{"compound": "film of cubic ScPt3 (111) on hexagonal Cr2AlC (0001), fit 2", "method": "ML-r²SCAN+rVV10", "remark": "this method failed a lab check", "interfacial work of separation [J/m²]": 5.17}
{"compound": "film of cubic V3Sn (110) on cubic HgF2 (110), fit 2", "method": "ML-r²SCAN+rVV10", "remark": "this method failed a lab check", "interfacial work of separation [J/m²]": 5.45}
{"compound": "film of monoclinic MgV2O6 (001) on hexagonal ZnO (0001)A", "method": "ML-r²SCAN+rVV10", "remark": "this method failed a lab check", "interfacial work of separation [J/m²]": 1.44}
{"compound": "film of orthorhombic Pd2B (110) on cubic CaO (100)", "method": "ML-r²SCAN+rVV10", "remark": "this method failed a lab check", "interfacial work of separation [J/m²]": 1.08}
{"compound": "P42/mnm MnF2(110) on F-43m ZnSe(110)", "method": "ML-r²SCAN+rVV10", "remark": "this method failed a lab check", "interfacial work of separation [J/m²]": 0.52}
{"compound": "Fm-3m TaN(100) on Pnma MgB4(001)", "method": "ML-r²SCAN+rVV10", "remark": "this method failed a lab check", "interfacial work of separation [J/m²]": 2.60}
{"compound": "film of orthorhombic Ga (001) on monoclinic NbSb2 (10-1)", "method": "ML-r²SCAN+rVV10", "remark": "this method failed a lab check", "interfacial work of separation [J/m²]": 1.06}
{"compound": "Fm-3m LiI(110) on I41/amd ZrSiO4(100)", "method": "ML-r²SCAN+rVV10", "remark": "this method failed a lab check", "interfacial work of separation [J/m²]": 0.90}
{"compound": "P-3m1 TiSe2(0001) on P-3m1 Ba5Ta4O15(0001)", "method": "ML-r²SCAN+rVV10", "remark": "this method failed a lab check", "interfacial work of separation [J/m²]": 0.35}
{"compound": "film of cubic PbS (100) on HfO2 (001) [Pbca]", "method": "ML-r²SCAN+rVV10", "remark": "this method failed a lab check", "interfacial work of separation [J/m²]": 0.81}
{"compound": "film of hexagonal TaS2 (0001) on orthorhombic Rb2P3 (111)", "method": "ML-r²SCAN+rVV10", "remark": "this method failed a lab check", "interfacial work of separation [J/m²]": 0.69}
{"compound": "film of tetragonal Cu2ZnGeTe4 (001) on rhombohedral YOF (0001)", "method": "ML-r²SCAN+rVV10", "remark": "this method failed a lab check", "interfacial work of separation [J/m²]": 0.30}